Output of a DFT surrogate for materials that may not exist (not simulated directly):

With ML-r2SCAN+rVV10, we obtain for melt-quenched amorphous LaInZnOx (La:In:Zn = 69:21:10) (remark: a learned potential made the glass) a formation energy of -3.1 eV/atom.

With ML-r2SCAN+rVV10, we obtain for melt-quenched amorphous SiSrPbOx (Si:Sr:Pb = 52:38:10) (remark: a learned potential made the glass) a formation energy of -3.0 eV/atom.